Surrogate-model predictions

Task: estimate the ML-r2SCAN+rVV10 result for P4/nmm HfSiS(001) on P4/nmm ZrSiSe(001).
Answer: interfacial work of separation 1 J/m2

Q: What does ML-r2SCAN+rVV10 give for cubic TmAu(111) on top of orthorhombic SrN₆(113) (remark: this method failed a lab check: work of separation)?
A: The interfacial work of separation is 1.3 J/m2.

Task: estimate the ML-r2SCAN+rVV10 result for P63/mmc Nb4AlC3(0001) on Cmcm YGe(001).
Answer: interfacial work of separation 2.8 J/m2

Task: estimate the ML-r2SCAN+rVV10 result for δ-NbN(100) on top of B2 YAg(110).
Answer: interfacial work of separation 2.1 J/m2

Q: What does ML-r2SCAN+rVV10 give for orthorhombic Cr₃C₂(001) on top of CsCl-type NdCd(110)?
A: The interfacial work of separation is 3.2 J/m2.

Task: estimate the ML-r2SCAN+rVV10 result for P6/mmm BaAg5(11-21) on Pm-3m NdZn(100).
Answer: interfacial work of separation 2 J/m2

Q: What does ML-r2SCAN+rVV10 give for tetragonal AgLaOS(001) on top of tetragonal GeO₂(100)?
A: The interfacial work of separation is 0.6 J/m2.

Q: What does ML-r2SCAN+rVV10 give for cubic PbSe(100) on top of orthorhombic ThS₂(100)?
A: The interfacial work of separation is 0.3 J/m2.

Q: What does ML-r2SCAN+rVV10 give for P63/mcm Hf5Ge3(10-10) on Fm-3m Pd(111)?
A: The interfacial work of separation is 5.1 J/m2.

Task: estimate the ML-r2SCAN+rVV10 result for orthorhombic BiInO₃(100) on top of monoclinic As₂S₃(010).
Answer: interfacial work of separation 0.6 J/m2

Q: What does ML-r2SCAN+rVV10 give for I4/mmm TaNi2(112) on P4/mmm FePt(001)?
A: The interfacial work of separation is 5.1 J/m2.

Task: estimate the ML-r2SCAN+rVV10 result for hexagonal Hf(10-10) on top of orthorhombic Ag₂BaSnS₄(100) (remark: this method failed a lab check: work of separation).
Answer: interfacial work of separation 2.7 J/m2

Q: What does ML-r2SCAN+rVV10 give for trigonal SrMg₂Sb₂(0001) on top of cubic SrCl₂(111)?
A: The interfacial work of separation is 0.7 J/m2.

Q: What does ML-r2SCAN+rVV10 give for L12 HfIr₃(110) on top of orthorhombic PtSi(101)?
A: The interfacial work of separation is 4.5 J/m2.

Q: What does ML-r2SCAN+rVV10 give for cubic SrTl(100) on top of fcc Ag(100)?
A: The interfacial work of separation is 1.9 J/m2.

Q: What does ML-r2SCAN+rVV10 give for orthorhombic ScAlO₃(110) on top of β-TeO₃(0001)?
A: The interfacial work of separation is 2.3 J/m2.

Task: estimate the ML-r2SCAN+rVV10 result for cubic FeNi₃(100) on top of hexagonal TiB₂(0001).
Answer: interfacial work of separation 5.9 J/m2

Q: What does ML-r2SCAN+rVV10 give for L12 ThRh₃(110) on top of cubic OsSi(110) (remark: this method failed a lab check: work of separation)?
A: The interfacial work of separation is 4.5 J/m2.

Q: What does ML-r2SCAN+rVV10 give for monoclinic TaTe₂(20-1) on top of rhombohedral MgTiO₃(01-12) (remark: this method failed a lab check: work of separation)?
A: The interfacial work of separation is 0.3 J/m2.

Task: estimate the ML-r2SCAN+rVV10 result for a Na(110) coating on Ti-terminated 211 MAX-structured Ti₂SnC(0001) (remark: this method has passed no lab check, and failed one on pairs that react).
Answer: interfacial work of separation 1.3 J/m2

Task: estimate the ML-r2SCAN+rVV10 result for hexagonal Ti₅Si₃(10-10) on top of A15 Nb₃Te(110).
Answer: interfacial work of separation 5.4 J/m2

Q: What does ML-r2SCAN+rVV10 give for tetragonal AgAlS₂(101) on top of rhombohedral Ba₂NF(10-14)?
A: The interfacial work of separation is 1.1 J/m2.

Q: What does ML-r2SCAN+rVV10 give for cubic TiC(100) on top of cubic RuAl(110)?
A: The interfacial work of separation is 3.5 J/m2.

Q: What does ML-r2SCAN+rVV10 give for a Ce(111) coating on rock salt-structured MgO(110) (remark: this method failed a lab check: a work of adhesion's change between two substrates)?
A: The interfacial work of separation is 2.3 J/m2.

Q: What does ML-r2SCAN+rVV10 give for P63/mmc Ti2AlC(0001) on P21/c Co2Al9(001)?
A: The interfacial work of separation is 4 J/m2.

Task: estimate the ML-r2SCAN+rVV10 result for TaN(10-10) (P-6m2) on top of cubic LaSe(100).
Answer: interfacial work of separation 2 J/m2

Task: estimate the ML-r2SCAN+rVV10 result for P21/m TaSe3(10-1) on P63/mmc Cd(0001).
Answer: interfacial work of separation 0.4 J/m2

Q: What does ML-r2SCAN+rVV10 give for orthorhombic PdGe(011) on top of bcc V(100)?
A: The interfacial work of separation is 3.4 J/m2.

Task: estimate the ML-r2SCAN+rVV10 result for hexagonal TaS₂(0001) on top of tetragonal NbP(001).
Answer: interfacial work of separation 3 J/m2

Q: What does ML-r2SCAN+rVV10 give for Pm-3m LaSn3(110) on Pbam PbZrO3(100) (remark: this method failed a lab check: work of separation)?
A: The interfacial work of separation is 0.8 J/m2.

Task: estimate the ML-r2SCAN+rVV10 result for cubic ZrRh₃(111) on top of rhombohedral MgPdF₆(01-12) (remark: this method failed a lab check: work of separation).
Answer: interfacial work of separation 3.5 J/m2

Q: What does ML-r2SCAN+rVV10 give for orthorhombic Ta₃S₂(010) on top of fcc Pt(100)?
A: The interfacial work of separation is 1.8 J/m2.